Surrogate-model predictions

Pm-3m CuAu3(100) on Cmcm NiB(111) / ML-r²SCAN+rVV10 / ideal work of separation: 2.9 J m⁻²
film of Y2C (0001) on Sr2NBr (10-14) / ML-r²SCAN+rVV10 (remark: this method failed a lab check: work of separation) / ideal work of separation: 0.53 J m⁻²
film of TiN (001) on MoO2 (−101) (tugarinovite structure) / ML-r²SCAN+rVV10 (remark: this method has passed no lab check, and failed one on pairs that react) / ideal work of separation: 2.02 J m⁻²
film of TiSi2 (001) (Fddd) on AlInP2 (100) [zincblende (110)] / ML-r²SCAN+rVV10 (remark: this method failed a lab check: work of separation) / ideal work of separation: 1.55 J m⁻²
film of FePt (001) on LaInO3 (110) / ML-r²SCAN+rVV10 (remark: this method failed a lab check: work of separation) / ideal work of separation: 1.99 J m⁻²
film of Ti3AlN (111) on In (101) / ML-r²SCAN+rVV10 / ideal work of separation: 2.33 J m⁻²
film of TiRe (110) on LaPt2 (110) / ML-r²SCAN+rVV10 / ideal work of separation: 3.93 J m⁻²
film of ZrRu (100) on PdSi (011) / ML-r²SCAN+rVV10 / ideal work of separation: 4.27 J m⁻²